Calculated results with some random noise added

Crystal; Space group; Case; Functional; Result
wurtzite AlN; P63mc; complex of a N vacancy and a Si atom occupying an Al lattice site; approximate DFT-HSE06; (0/1-) thermodynamic transition level above the valence band edge 4.56 eV
monoclinic ZrO2; -; complex of an O vacancy and an O vacancy; approximate DFT-HSE06; (3+/2+) thermodynamic transition level above the valence band edge 3.3 eV